Learned estimates of DFT results (not first-principles results):

formula, symmetry, method, result
Ba-Y-Co-Ag compound Ba2Y2Co12Ag3, Cmcm, ML-r²SCAN, ωp 2.77 eV
yttrium zinc platinum selenide (Y3Zn9PtSe2), P2221, ML-r²SCAN, ωp 2.90 eV
Mg-Ag-Al compound MgAg2Al2, C2/m, ML-r²SCAN, ωp 6.87 eV
Zr4SiTe2N, Pnma, ML-r²SCAN, ωp 2.49 eV
Lu-Ni-Ga compound Lu4NiGa12, Im-3m, ML-r²SCAN, ωp 3.59 eV
cobalt copper germanide (Co2CuGe2), Pnma, ML-r²SCAN, ωp 3.24 eV
YbCaSb2As2, Pm, ML-r²SCAN+rVV10, ωp 3.22 eV
Zr-Fe-Pd compound Zr6Fe2Pd, Immm, ML-r²SCAN, ωp 1.87 eV
PdMgIn, I4/mmm, ML-r²SCAN, ωp 6.37 eV
Sr2Ir4InGe3, P-4m2, ML-r²SCAN, ωp 3.78 eV
La6Hf8Zn2Ni2Au, P21/c, ML-r²SCAN, ωp 1.90 eV
La-Pt-Ga-Sn compound La2Pt3Ga4Sn, P-4m2, ML-r²SCAN, ωp 4.28 eV
Ho3AsSeS, P63mc, ML-r²SCAN, plasma energy ħω_p (r2SCAN) 3.70 eV
Sr-Mg-Ag compound SrMg4Ag, Pmma, ML-r²SCAN, ωp 4.54 eV
La4PdGe2, I-42d, ML-r²SCAN, ωp 1.15 eV
Y2Sc8SiC4S4, P3m1, ML-r²SCAN, ωp 2.42 eV